Machine-learning estimates, not calculations

At the ML-HSE06 level, La on Hf's site next to interstitial F in monoclinic HfO2 [P21/c] shows a binding energy at E_F = mid-gap of 0.43 eV.
According to ML-estimated HSE06, a complex of Ba substituting for Ga and an extra, interstitial Ga atom in beta-Ga2O3 (remark: shallow levels aren't counted) has a location of ε(+3/+2) above the valence band edge of 0.26 eV.
At the ML-HSE06 level, potassium replacing a carbon atom next to a V_C vacancy in 4H-SiC shows a pair binding energy at total charge 0 of 4.14 eV.
At the ML-predicted HSE06 level, substitutional Se on the S sublattice paired with interstitial Cu in bulk 2H-MoS2 shows a charge-neutral pair binding energy of 0 eV.
According to ML-HSE06, one Ca atom in place of a host Si atom immediately neighbouring a single H interstitial in α-quartz SiO2 (remark: shallow levels aren't counted) has a transition level above valence band (+2/+1) of 0.3 eV.
According to ML-estimated HSE06, Te on N's site next to interstitial Co in wurtzite GaN has a binding energy associated with Te_N(+1) + Co_i(+1) + 2 e⁻ → Te_N–Co_i(0) of -0.24 eV.
At the ML-estimated HSE06 level, a complex of F on the O site and an extra, interstitial O atom in α-Al2O3 shows a binding energy (positive if they attract) (F_O(+1) + O_i(+1) → F_O–O_i(+2)) of -0.21 eV.
At the ML-r2SCAN level, Re on Ti moving with a neighbouring V_Ti carrying total charge -3 in TiO2 [P42/mnm] (rutile) shows a migration barrier of 2.59 eV.
At the ML-r2SCAN level, Fe interstitial in the +2 charge state in SnO2 [P42/mnm] (rutile) shows an energy barrier for diffusion (excluding formation) of 0.6 eV.
According to ML-HSE06, Mg on B's site next to interstitial Na in bulk hexagonal BN (remark: shallow levels aren't counted) has an energy of the +1/0 transition above the valence band top of 1.05 eV.
At the surrogate HSE06 level, a complex of one Nb atom in place of a host In atom and a single Cr interstitial at nearest-neighbour separation in bixbyite In2O3 [Ia-3] shows a binding energy (positive if they attract) (between neutral defects) of 0.35 eV.
According to ML-r2SCAN, migration of interstitial iron in HfZrO4 [Pc] (ordered ferroelectric, charge +2) has an activation energy for migration of 2.27 eV.
At the ML-HSE06 level, the +3 state of interstitially diffusing B in GeO2 (α-quartz) shows a hopping barrier for long-range diffusion of 0.78 eV.
According to ML-estimated HSE06, Te substituting for P paired with the In vacancy in zinc-blende InP has a binding energy (positive if they attract) (between neutral defects) of 1.89 eV.
At the surrogate HSE06 level, a complex of the Ga monovacancy and one Ca atom in place of a host Ga atom at nearest-neighbour separation in InGaZnO4 [P2/m] (an ordered alloy) (remark: shallow levels aren't counted) shows a -1/-3 level below the conduction band minimum of 0.85 eV.
According to ML-HSE06, a nearest-neighbor pair of an extra, interstitial K atom and B substituting for Al in wurtzite AlN (remark: shallow levels aren't counted) has a E(+1/-1) − E_VBM of 5.24 eV.